* ordered Hg$_{0.5}$Cd$_{0.5}$Te (R3m), Hg vacancy migration, ion charge: 2, path: the easiest: ML-r2SCAN+rVV10 on a learned potential's paths diffusion barrier 0.98 eV
* KH$_3$Se$_2$O$_8$ (P2$_1$/c), Se vacancy migration, ion charge: 2, path: the easiest: ML-HSE06 on a learned potential's paths diffusion barrier 1.17 eV